According to ML-r2SCAN+rVV10 with HSE06 band edges, Fm-3m NaCl(100) on C2/m As2Te3(001), fit 2 has a valence-band edge of NaCl above that of As2Te3 of -2.81 eV.
According to ML-r2SCAN+rVV10 with HSE06 band edges, the KO(010)/SnO(001) heterojunction has a valence-band edge of KO above that of SnO of -0.58 eV.
At the ML-r2SCAN+rVV10 with HSE06 band edges level, the YPtSb(110)/SnO2(100) heterojunction, lattice match 2 shows a valence-band edge of YPtSb above that of SnO2 of 3.63 eV.
At the ML-r2SCAN+rVV10 with HSE06 band edges level, the XeIF7(112)/Gd2O3(110) heterojunction (remark: 4f levels left out) shows a valence-band edge of XeIF7 above that of Gd2O3 of -1.22 eV.
According to ML-r2SCAN+rVV10 with HSE06 band edges, the BeO2H2(011)/Cu2MgSiS4(110) heterojunction has a valence-band edge of BeO2H2 above that of Cu2MgSiS4 of -3.60 eV.
At the ML-r2SCAN+rVV10 with HSE06 band edges level, the LiRhO2(0001)/InP(110) heterojunction shows a valence-band edge of LiRhO2 above that of InP of 0.15 eV.
According to ML-r2SCAN+rVV10 with HSE06 band edges, Pnma YScO3(001) on Cmme Pb2OClF(001) has a valence-band edge of YScO3 above that of Pb2OClF of -0.08 eV.
At the ML-r2SCAN+rVV10 with HSE06 band edges level, P63/mmc WS2(0001) on P63/mmc BaNiO3(10-10) shows a valence-band edge of WS2 above that of BaNiO3 of 0.43 eV.
At the ML-r2SCAN+rVV10 with HSE06 band edges level, the CaO2H2(0001)/MgSc2S4(110) heterojunction shows a valence-band edge of CaO2H2 above that of MgSc2S4 of -1.00 eV.
According to ML-r2SCAN+rVV10 with HSE06 band edges, the ZnGeP2(110)/ZnCN2(110) heterojunction has a valence-band edge of ZnGeP2 above that of ZnCN2 of 1.72 eV.
According to ML-r2SCAN+rVV10 with HSE06 band edges, Pm-3m KHgF3(100) on P21/m PbTi3O7(100) has a valence-band edge of KHgF3 above that of PbTi3O7 of -0.62 eV.
At the ML-r2SCAN+rVV10 with HSE06 band edges level, the CdZnTe2(001) [zincblende (100)]/Zn2BiSbS6(01-12) [R-3] heterojunction shows a valence-band edge of CdZnTe2 above that of Zn2BiSbS6 of 1.10 eV.